Machine-learning estimates for real and hypothetical materials (not first-principles results)

When VTi₂KS₆ (No. 162) is calculated with ML-r²SCAN, the bulk modulus B_0 is 31.1 GPa.

When AlTa₃As₆O₂₄ (No. 146) is calculated with ML-r²SCAN, the bulk modulus B_0 is 51.3 GPa.

We ran ML-r²SCAN on HfCa₂O₄ (No. 139) and found that its bulk modulus B_0 is 142 GPa.

When InAl₂N₃ (No. 15) is calculated with ML-r²SCAN, the bulk modulus B_0 is 193 GPa.

When Bi₅NpCa₁₀O₂₆ (No. 187) is calculated with ML-r²SCAN, the bulk modulus B_0 is 105 GPa.

When Hf₂ZrFe₂Ba₃Ge₂C₆ (No. 129) is calculated with ML-PBEsol, the bulk modulus B_0 is 97 GPa.

We ran ML-r²SCAN on Zr₂O₃ (No. 62) and found that its bulk modulus B_0 is 235 GPa.

When C₇H₁₃N₃O₃ (No. 4) is calculated with ML-r2SCAN+rVV10, the bulk modulus B_0 is 16.4 GPa.

We ran ML-r²SCAN on HgGa₄SrSb₁₄ (No. 111) and found that its bulk modulus B_0 is 37.8 GPa.

When Hf18MgZr11CrN7 (Pnma) is calculated with ML-r²SCAN, the bulk modulus B_0 is 133 GPa.

We ran ML-r2SCAN+rVV10 on VRb₂Te₃ (No. 12) and found that its bulk modulus B_0 is 15.1 GPa.

When Ba6Mn10Zr5O16Se4S6 (I4/mmm) is calculated with ML-r²SCAN, the bulk modulus B_0 is 83 GPa.

When MnDyZr₂Ge₂ (No. 115) is calculated with ML-r²SCAN, the bulk modulus B_0 is 104 GPa.

We ran ML-r²SCAN on RhNaSi₂O₆ (No. 15) and found that its bulk modulus B_0 is 137 GPa.

We ran ML-r²SCAN on Al₄Tl₅Ti (No. 123) and found that its bulk modulus B_0 is 51.0 GPa.

We ran ML-r2SCAN+rVV10 on Bi₅CuTe₂ (No. 164) and found that its bulk modulus B_0 is 37.4 GPa.